Estimates, from a fitted model

The material of interest, H2Mg0.4Mn0.6O2, has an ML-estimated bulk modulus of 59 GPa.